Estimated by a model fitted to DFT

cubic Mo(110) deposited on monoclinic AlGa3N4(010) [wurtzite (11-20)] / surrogate r2SCAN+rVV10 (remark: this method failed a lab check: work of separation) / work of separation 3.1 J/m²
Fm-3m NbN(100) on Pm-3m Ca3PN(100) / surrogate r2SCAN+rVV10 (remark: this method failed a lab check: work of separation) / work of separation 1.4 J/m²
trigonal HfS2(0001) deposited on orthorhombic BaCO3(001) / surrogate r2SCAN+rVV10 / work of separation 0.3 J/m²
film of Zn(0001) on ilmenite-structured ZnTiO3(10−14) / surrogate r2SCAN+rVV10 (remark: this method failed a lab check: a work of adhesion's change between two substrates) / work of separation 0.6 J/m²
P4/mmm TiAlN2(001) [rock salt (100)] on P63/mmc Mg(10-11) / surrogate r2SCAN+rVV10 / work of separation 1.6 J/m²
tetragonal Cu2ZnSiTe4(110) deposited on cubic PtAs2(110) / surrogate r2SCAN+rVV10 / work of separation 1 J/m²
cubic LaRh2(100) deposited on cubic K3OI(100) / surrogate r2SCAN+rVV10 (remark: this method failed a lab check: work of separation) / work of separation 1.7 J/m²
Pm-3m NbO(100) on F-43m GaP(110) / surrogate r2SCAN+rVV10 (remark: this method failed a lab check: work of separation) / work of separation 2.1 J/m²
hexagonal Ti2InN(0001) deposited on orthorhombic CuSe2(101) / surrogate r2SCAN+rVV10 / work of separation 4.4 J/m²
Cmcm HfTe5(010) on Fm-3m NiSi2(111) / surrogate r2SCAN+rVV10 / work of separation 0.4 J/m²
cubic CsCl(110) deposited on trigonal Nd2O2Se(01-11) / surrogate r2SCAN+rVV10 / work of separation 0.5 J/m²
cubic TaIr3(111) deposited on tetragonal BiOCl(001) / surrogate r2SCAN+rVV10 (remark: this method failed a lab check: work of separation) / work of separation 0.5 J/m²
Pm-3m PaIr3(111) on R-3 ZnSnF6(01-12) / surrogate r2SCAN+rVV10 (remark: this method failed a lab check: work of separation) / work of separation 1.1 J/m²
rhombohedral SrSn2As2(0001) deposited on hexagonal Al5C3N(0001) / surrogate r2SCAN+rVV10 (remark: this method failed a lab check: work of separation) / work of separation 0.4 J/m²
cubic ZrMo2(100) deposited on cubic CoSi2(110) / surrogate r2SCAN+rVV10 / work of separation 4.6 J/m²
cubic Au(110) deposited on orthorhombic MgB7(010) / surrogate r2SCAN+rVV10 (remark: this method failed a lab check: work of separation) / work of separation 3.2 J/m²
trigonal Ni2In3(0001) deposited on SiC(110) [F-43m] / surrogate r2SCAN+rVV10 (remark: this method failed a lab check: work of separation) / work of separation 1.9 J/m²
Fm-3m Au(110) on F-43m NbFeSb(110) / surrogate r2SCAN+rVV10 (remark: this method failed a lab check: work of separation) / work of separation 2.8 J/m²
P21/m PbTi3O7(001) on P63/m Si3N4(0001) / surrogate r2SCAN+rVV10 / work of separation 2.4 J/m²
Fm-3m ScS(100) on P63mc AlN(11-20) / surrogate r2SCAN+rVV10 (remark: this method failed a lab check: work of separation) / work of separation 2.4 J/m²
tetragonal TaRu(111) deposited on tetragonal InGaAs2(001) [zincblende (100)] / surrogate r2SCAN+rVV10 (remark: this method failed a lab check: work of separation) / work of separation 3 J/m²
cubic CdSe(100) deposited on rhombohedral Ag3AsS3(11-20) / surrogate r2SCAN+rVV10 / work of separation 0.7 J/m²
rhombohedral Ni3S2(10-11) deposited on cubic NaBr(100) / surrogate r2SCAN+rVV10 (remark: this method failed a lab check: work of separation) / work of separation 0.7 J/m²
hexagonal YGa2(0001) deposited on monoclinic CaGa4O7(110) / surrogate r2SCAN+rVV10 (remark: this method failed a lab check: work of separation) / work of separation 2.7 J/m²
rhombohedral NiS(02-21) deposited on rhombohedral KLuS2(10-14) / surrogate r2SCAN+rVV10 (remark: this method failed a lab check: work of separation) / work of separation 0.7 J/m²
R-3m LiCoO2(0001) on P42/m La2Pd2O5(110) / surrogate r2SCAN+rVV10 / work of separation 1.5 J/m²
trigonal Sc2C(01-11) deposited on cubic Co(100) / surrogate r2SCAN+rVV10 / work of separation 3.2 J/m²
Pmmn Cu3Al(021) on Pmmn Cu3Ge(001) / surrogate r2SCAN+rVV10 / work of separation 3.1 J/m²
Sr(001) on Ti2N(111) (anti-rutile structure) / surrogate r2SCAN+rVV10 (remark: this method has passed no lab check, and failed one on pairs that react) / work of separation 1.3 J/m²
hexagonal YGa2(0001) deposited on orthorhombic Sr2Si(100) / surrogate r2SCAN+rVV10 (remark: this method failed a lab check: work of separation) / work of separation 1.3 J/m²
cubic Pt(111) deposited on tetragonal Sn(101) / surrogate r2SCAN+rVV10 / work of separation 3.3 J/m²
tetragonal CuInS2(110) deposited on orthorhombic LaScO3(001) / surrogate r2SCAN+rVV10 / work of separation 1.3 J/m²